Surrogate-model predictions

According to estimated HSE, a Si–Ta defect pair (Si(C)–Ta(Si)) in 4H-silicon carbide has a complex binding energy for neutral pair from neutral constituents (isolated defects minus complex) of 0.58 eV.

At the ML-estimated HSE level, a H–Li defect pair (H(i)–Li(i)) in diamond (carbon) shows a complex binding energy for neutral pair from neutral constituents (isolated defects minus complex) of 3.76 eV.

According to ML-estimated HSE, Br on N's site next to C on N's site in wurtzite GaN (P63mc) has a complex binding energy for neutral pair from neutral constituents (isolated defects minus complex) of 2.87 eV.

At the ML-HSE level, a Na–Si defect pair (Na(Cd)–Si(Cd)) in sphalerite-type cadmium telluride shows a complex binding energy for Fermi energy at the valence band edge (isolated defects minus complex) of 0.69 eV.

At the ML-HSE level, a Fe–Nb defect pair (Fe(Mo)–Nb(Mo)) in 2H-molybdenum disulfide (P63/mmc) shows a complex binding energy for (Fe(Mo)–Nb(Mo))^1- from Fe(Mo)^0 + Nb(Mo)^1- (isolated defects minus complex) of -0.13 eV.

According to surrogate HSE, a La–Mo defect pair (La(Sn)–Mo(Sn)) in rutile tin dioxide (P42/mnm) has a complex binding energy for (La(Sn)–Mo(Sn))^0 from La(Sn)^1- + Mo(Sn)^1+ (isolated defects minus complex) of 0.74 eV.

At the estimated HSE level, a Cu–F defect pair (Cu(Ga)–F(i)) in monoclinic gallium oxide shows a complex binding energy for (Cu(Ga)–F(i))^3- from Cu(Ga)^2- + F(i)^1- (isolated defects minus complex) of -0.42 eV.

At the surrogate HSE level, K on In's site next to interstitial O in bixbyite In2O3 (Ia-3) shows a complex binding energy for (K(In)–O(i))^0 from K(In)^1- + O(i)^1+ (isolated defects minus complex) of 2.12 eV.

At the surrogate HSE level, a La–vacancy defect pair (La(Si)–V(Si)) in β-silicon nitride (P63/m) shows a complex binding energy for (La(Si)–V(Si))^3- from La(Si)^1- + V(Si)^2- (isolated defects minus complex) of 1.02 eV.

According to ML-HSE, a defect pair of S substituting for O and an interstitial vanadium atom in wurtzite zinc oxide (P63mc) has a complex binding energy for neutral pair from neutral constituents (isolated defects minus complex) of 0.1 eV.

According to ML-HSE, a C–F defect pair (C(Si)–F(i)) in zircon (ZrSiO4) has a complex binding energy for (C(Si)–F(i))^0 from C(Si)^0 + F(i)^0 (isolated defects minus complex) of 0.98 eV.

According to surrogate HSE, a Be–Fe defect pair (Be(Hf)–Fe(i)) in monoclinic hafnium oxide has a complex binding energy for (Be(Hf)–Fe(i))^1+ from Be(Hf)^2- + Fe(i)^3+ (isolated defects minus complex) of 3.36 eV.

According to ML-predicted HSE, P on Si's site next to interstitial Fe in zinc-blende SiGe (F-43m) (an ordered alloy) has a complex binding energy for (P(Si)–Fe(i))^1+ from P(Si)^1+ + Fe(i)^0 (isolated defects minus complex) of 0.03 eV.

According to estimated HSE, a Re–F defect pair (Re(Si)–F(i)) in alpha-quartz silica has a complex binding energy for neutral pair from neutral constituents (isolated defects minus complex) of 4.17 eV.

At the surrogate HSE level, a Ge–Cr defect pair (Ge(Al)–Cr(i)) in wurtzite aluminum nitride (P63mc) shows a complex binding energy for (Ge(Al)–Cr(i))^2+ from Ge(Al)^1+ + Cr(i)^1+ (isolated defects minus complex) of -0.51 eV.

At the ML-estimated HSE level, a Be–Na defect pair (Be(Ga)–Na(Ga)) in zincblende gallium phosphide shows a complex binding energy for Fermi energy at mid-gap (isolated defects minus complex) of -0.57 eV.